Provenance: each value below was estimated by a machine-learned model emulating the named method, and none was calculated or measured. Some random noise has been added.

Checked the ML-r2SCAN+rVV10 impurity-modified work of separation for an interface holding C at an areal density of 11.9 nm^-2 between Mo(110) and Nb2O5(111) (B-type pentoxide structure) (remark: this method failed a lab check: a work of adhesion's change between two substrates) and got 0.80 J/m².
The ML-HSE06 prediction for the pair binding energy (neutral charge states, negative if unbound) of the nearest-neighbour configuration of N substituting for Ge and the Zr-on-Si substitution in SiGe, ordered as zinc blende (the real alloy is random) is 2.62 eV.
Q: What is the ML-r2SCAN interface segregation energy (referenced to the dopant inside the semiconductor, negative if the best interface site attracts it) for a single C atom replacing Ge at the junction of Y5Ge3 (Mn5Si3 type) and Ge(111) (remark: an idealized interface)? A: about -0.3 eV.
Evaluating the interface segregation energy (referenced to the dopant inside the semiconductor, negative if the best interface site attracts it) for Zn substituting for Si at the plane of contact between amorphous Al0.6Si0.4O1.7 and Si(001) (remark: an idealized interface; a learned potential made the glass) with ML-r2SCAN gives 0.1 eV.
